Surrogate-model predictions

A complex of carbon substituting for oxygen and a potassium atom at an interstitial site in ceria (CeO2) (Fm-3m) was studied in ML-HSE06, where its binding energy (attraction positive) for C_O(+6) + K_i(+1) → C_O–K_i(+7) equals -0.49 eV.